Learned estimates of DFT results for real and hypothetical materials

At the ML model of a dielectric-dependent hybrid + spin-orbit coupling level, K0.5Ag0.5Ta0.5Nb0.5O3/KTaO3 on KNbO3(001) (remark: this method failed a lab check) shows a conduction-band edge of the second layer above that of the first layer of 0.32 eV.
According to ML-r²SCAN, Ga2AsP(110) contacted by ZrRh3 has an interface energy of 0.00 J m-2.